These calculated values have been blurred a little, so none is exact

Formula; Space group; System; Theory; Migration barrier for 3D diffusion [eV]
3C-silicon carbide; F-43m; S–vacancy pair moving on the Si sublattice, charge state +1, unpaired electrons: 1; approximate r2SCAN meta-GGA; 6.08